Estimates from a network trained on simulations for possibly hypothetical materials (not first-principles results):

LuZnSn in #216, (110) facet
functional: ML-BEEF-vdW, on RPBE's structures
adsorption energy of OOH by BEEF-vdW: 1.7 eV

ZnWO4 in #63, C substitutional on O (CO), in the growth that favours it most
functional: ML-r2SCAN with HSE06 band edges
remark: further charges may be stable
formation energy with Fermi level in mid gap: 5.0 eV

LiSr2Ge3 in #69
functional: ML-DFT-r2SCAN
estimated band gap: 0.0 eV

amorphous P25Ta38Se37
functional: ML-r2SCAN+rVV10
remark: a learned potential made the glass
formation energy: -0.7 eV/atom

amorphous HfSiO4 covered by Ga3Ag
functional: ML-DFT-r2SCAN
remark: a learned potential made the glass
unrelaxed work of separation: 0.3 J/m²

Pd24Al7Bi in #5
functional: ML-DFT-r2SCAN
bulk modulus: 171 GPa

amorphous Ge22.4Y14Al3.6O37.8N22.2
functional: an ML model of a learned potential
density: 4.5 g/cm³

CsRb2Eu3SiSb2 in #129
functional: ML-DFT-HSE06
estimated band gap: 1.0 eV

Ag3CuPd3O8 in #12
functional: ML-DFT-r2SCAN
plasma frequency: 0.8 eV

As2O5 in #12
functional: ML-DFT-r2SCAN
hole mass: 3 m_e

Ni3Al in Fm-3m, (100) surface
functional: ML-RPBE
adsorption energy of H by RPBE: -0.5 eV

1L MoSSe (S side down)/TiN (100)
functional: ML-r2SCAN+rVV10 with HSE06 band edges
remark: this method failed a lab check
electron barrier: 0.1 eV